Machine-learning estimates, not calculations

| Formula | Symmetry | Case | Method | Remark | Result |
|---|---|---|---|---|---|
| α-quartz SiO2 | - | barium interstitial migration, q=+2 | ML-predicted r²SCAN | - | migration barrier 0.41 eV |
| 4H-SiC | - | oxygen interstitial neighboring a substitutional gallium impurity at the carbon site | ML-estimated HSE | shallow levels aren't counted | (+/0) donor level above the valence band 1.17 eV |
| monoclinic ZrO2 | P21/c | Ba on Zr's site next to Mo on Zr's site | surrogate HSE | shallow levels aren't counted | (2-/3-) triple acceptor level above the valence band 4.93 eV |
| monoclinic HfO2 | - | vacancy on the hafnium sublattice neighboring a substitutional barium impurity at the hafnium site | estimated HSE | - | E_bind for (Ba_Hf-V_Hf)⁶⁻ from Ba_Hf²⁻ + V_Hf⁴⁻ (energy released on pairing) -0.52 eV |
| Si | - | sodium interstitial neighboring a sodium interstitial | surrogate HSE | shallow levels aren't counted | (2+/0) transition level above the valence band 0.98 eV |
| AlN | - | substitutional chlorine impurity at the nitrogen site neighboring a substitutional boron impurity at the aluminum site | ML-estimated HSE | shallow levels aren't counted | (+/0) donor level above the valence band 4.64 eV |
| α-Al2O3 | - | copper interstitial neighboring a vacancy on the oxygen sublattice | ML-HSE | shallow levels aren't counted | (2+/+) double donor level below the conduction band 5.1 eV |
| GaN | - | chromium interstitial neighboring a substitutional carbon impurity at the gallium site | ML-estimated HSE | shallow levels aren't counted | (4+/3+) transition level above the valence band 0.13 eV |